Learned estimates of DFT results for possibly hypothetical materials (not first-principles results)

ML-r²SCAN run on Y2CuO4 (Cmce), neutral Cu vacancy defect, Cu-rich finished: change in total magnetic moment = 0.95 Bohr magnetons
ML-r2SCAN+U run on Ca5Sc12Ti2Al2Fe4O6 (R3m) finished: normalized volume derivative of the magnetic moment, (V/M)(dM/dV) = 1.51
ML-r²SCAN run on Sc6PTe3Ga2 (C2/m) finished: Debye temperature θ_D = 333 K
ML-r²SCAN run on V3Ga2Ge2 (C2/m) finished: quasi-static Q_LSPR (−ε_1/ε_2) at 633 nm = 0.00